Calculated results with some random noise added

Formula  Symmetry  System  Functional  Remark  Result
4H-SiC  -  V_Si defect in the first coordination shell of one Al atom in place of a host Si atom  approximate HSE06  Al_Si–v_Si(+1) can rearrange into a lower defect; Al_Si–v_Si(0) can rearrange into a lower defect; Al_Si–v_Si can rearrange into a lower defect; at or just beyond a band edge in HSE06  transition level below conduction band (+1/0) 3.15 eV
diamond cubic Si  Fd-3m  1NN complex of one Sn atom in place of a host Si atom with Se occupying one Si site  approximate HSE06  -  transition level below conduction band (+2/+1) 0.5 eV
hexagonal La2O3  -  1NN complex of an interstitial H atom with the Ge_La substitutional defect  approximate HSE06  the host may rearrange around Ge_La–H_i(0)  +2/0 level below the conduction band minimum 1.74 eV
alpha-quartz SiO2  P3221  single B atom replacing Si directly beside one H atom in an interstitial position  approximate HSE06  B_Si–H_i(-2) is lower with its parts further apart; the host may rearrange around B_Si–H_i(-2)  ε(0/-2) measured down from the conduction band edge 1.09 eV